Surrogate-model predictions

formula  method  remark  ideal work of separation [J m-2]
CsCl-type NdCd(111) grown on trigonal HfSe<sub>2</sub>(0001)  ML-estimated r2SCAN+rVV10  this method failed a lab check: work of separation  1.36
rhombohedral Ni<sub>3</sub>Se<sub>2</sub>(01-12) grown on cubic PbSe(110)  ML-estimated r2SCAN+rVV10  this method failed a lab check: work of separation  0.78
orthorhombic Hf<sub>3</sub>AlN(010) grown on monoclinic SrGa<sub>4</sub>O<sub>7</sub>(100)  ML-estimated r2SCAN+rVV10  this method failed a lab check: work of separation  3.78
spinel ZnAl<sub>2</sub>S<sub>4</sub>(110) grown on tetragonal InGaP<sub>2</sub>(100) [zincblende (110)]  ML-estimated r2SCAN+rVV10  -  0.66
MAX-phase V<sub>2</sub>GaC(0001) grown on cubic InSb(110)  ML-estimated r2SCAN+rVV10  this method failed a lab check: work of separation  2.47
Pm-3n W(100) on P42/nmc Nb4O5(100)  ML-estimated r2SCAN+rVV10  -  4.75
hcp Tl(0001) grown on rock-salt ThP(100)  ML-estimated r2SCAN+rVV10  -  1
I4/mcm Ta2Ni(110) on P63/mmc TaS2(0001)  ML-estimated r2SCAN+rVV10  -  3.06
Pnma PtGe(101) on Cmcm Nb2B3(010)  ML-estimated r2SCAN+rVV10  -  3.77
tetragonal W<sub>5</sub>Si<sub>3</sub>(100) grown on rock-salt TbN(100)  ML-estimated r2SCAN+rVV10  this method failed a lab check: work of separation  2.47
hexagonal LaCu<sub>2</sub>(10-11) grown on 413 MAX phase AlTi<sub>4</sub>N<sub>3</sub>(0001)  ML-estimated r2SCAN+rVV10  -  3.13
Be(0001)/TiAl-terminated antiperovskite-structured Ti<sub>3</sub>AlN(001) stack  ML-estimated r2SCAN+rVV10  this method has passed no lab check, and failed one on pairs that react  2.88
tetragonal WB(001) grown on rhombohedral Ni<sub>3</sub>S<sub>2</sub>(10-11)  ML-estimated r2SCAN+rVV10  -  2.01
hexagonal Nb<sub>4</sub>AlC<sub>3</sub>(0001) grown on CsCl-type NdZn(100)  ML-estimated r2SCAN+rVV10  -  3.38
bcc Ta(110) grown on hexagonal BaAgP(0001)  ML-estimated r2SCAN+rVV10  this method failed a lab check: work of separation  0.79
Fm-3m Au(110) on P4/nmm LaOCl(001)  ML-estimated r2SCAN+rVV10  this method failed a lab check: work of separation  0.48
hcp Os(0001) grown on trigonal Ta<sub>2</sub>C(01-11)  ML-estimated r2SCAN+rVV10  -  4.88
Im-3m W(100) on P63/mmc Tm(10-11)  ML-estimated r2SCAN+rVV10  -  3.89
Fd-3m MgCu2(100) on P63/mmc Tb(10-10)  ML-estimated r2SCAN+rVV10  -  2.69
hexagonal Zr(0001) grown on monoclinic HfSe<sub>3</sub>(101)  ML-estimated r2SCAN+rVV10  this method failed a lab check: work of separation  3.25
P63/mmc Mg(0001) on Pm-3m AuZn(100)  ML-estimated r2SCAN+rVV10  -  2.24
Ag2BaSnSe4 (010) on MgI2 (0001)  ML-estimated r2SCAN+rVV10  -  0.2
α-Ti<sub>3</sub>AlC<sub>2</sub>(0001) grown on rhombohedral Ti<sub>5</sub>Al<sub>2</sub>C<sub>3</sub>(0001)  ML-estimated r2SCAN+rVV10  -  4.64
hexagonal MnSb(10-10) grown on tetragonal CaO<sub>2</sub>(001)  ML-estimated r2SCAN+rVV10  this method failed a lab check: work of separation  1.1